At the ML-r²SCAN level, a TiGa<sub>3</sub>/AlP(110) Schottky junction shows an interface energy of 1.15 J/m². According to ML-r²SCAN, trigonal Li<sub>12</sub>K<sub>2</sub>Te<sub>7</sub> (#147) has an estimated band gap of 2.90 eV. At the ML-r2SCAN+rVV10 level, Zn<sub>2</sub>SnO<sub>4</sub>(101) [spinel (111)] with a TiW(100) [bcc (100)] overlayer (remark: this method failed a lab check) shows a work of separation of 3.13 J/m². At the ML-HSE level, triclinic NbZnAcBaO<sub>6</sub> (#1) shows an electronic permittivity of 4.43. According to ML-r²SCAN, the (001) monoclinic Ag<sub>5</sub>Pt<sub>2</sub>Ba<sub>4</sub> surface (#10) has a work function of 2.56 eV. At the ML-BEEF-vdW, on RPBE's structures level, the (100) tetragonal CrWTa<sub>4</sub> surface (#123) shows an adsorption energy of O by BEEF-vdW of -2.54 eV. At the ML-r²SCAN level, crystalline W3ZrC4 on amorphous HfO2 with 4.5 O/nm² between them (remark: a learned potential made the glass; this method failed a lab check) shows an effective work function of 4.06 eV. At the ML-r2SCAN+rVV10 level, tetragonal PdGeSe<sub>3</sub> (#128) shows an estimated band gap of 0.89 eV. At the ML-r²SCAN level, Mg3Nb on amorphous ZrO2 (remark: a learned potential made the glass; this method failed a lab check) shows an effective work function of 3.53 eV. According to ML-r²SCAN, a neutral Sc vacancy in Sc9Fe12Si4Pt8 (Immm) (Sc-rich) has a defect formation energy of 3.09 eV. At the ML-r2SCAN+rVV10 level, Pt(111) on LiYF<sub>4</sub>(112) (remark: this method failed a lab check) shows a work of separation of 0.49 J/m². According to ML-r2SCAN with HSE06 band edges, a Li substitutional on Mg (LiMg) in wurtzite-derived Mg<sub>2</sub>PN<sub>3</sub> (remark: further charges may be stable) has a transition level above valence band (0/-1) of 0.73 eV.